Values estimated by a neural network for possibly hypothetical materials (not simulated directly)

## tetragonal AcOs₂N₂ (101) surface (P4/nmm)
ML-r2SCAN results
WF: 2.95 eV

## rhombohedral W₄CrCo₆B (01-12) surface (R-3m)
ML-r2SCAN results
WF: 4.66 eV

## tetragonal Sc₃AsN (101) surface (P-42₁m)
ML-r2SCAN results
WF: 3.30 eV

## orthorhombic ZrAl (100) surface (Pbcm)
ML-r2SCAN results
WF: 3.92 eV

## monoclinic Y₄Be₂Si₃N₃ (100) surface (P2/m)
ML-r2SCAN results
WF: 3.51 eV

## monoclinic KBaMg₉Al₆Cr₉ (021) surface (C2/m)
ML-r2SCAN results
WF: 3.22 eV

## trigonal Y₂Sc₃S₄ (0001) surface (P-3m1)
ML-PBEsol results
WF: 3.87 eV

## Ga5AuC2 (Immm), (010) surface
ML-r2SCAN results
WF: 4.36 eV

## triclinic Gd₃ZrB₂MoPd₂ (010) surface (P-1)
ML-r2SCAN results
WF: 3.08 eV

## tetragonal ScZr₂Sr (110) surface (I-4)
ML-r2SCAN results
WF: 2.73 eV

## hexagonal InTi₅Ga₃ (11-22) surface (P6₃/mcm)
ML-r2SCAN results
WF: 4.07 eV

## tetragonal ScCrRh₂ (103) surface (P4/mmm)
ML-r2SCAN results
WF: 3.96 eV

## tetragonal Fe₂IrB (001) surface (I-4)
ML-r2SCAN results
WF: 4.83 eV

## Y2In (P63/mmc), (10-10) surface
ML-r2SCAN results
WF: 3.28 eV

## Y2GeO (C2/m), (11-3) surface
ML-r2SCAN results
WF: 3.31 eV

## rhombohedral Li₂CuCo₂ (01-18) surface (R-3m)
ML-r2SCAN results
WF: 3.16 eV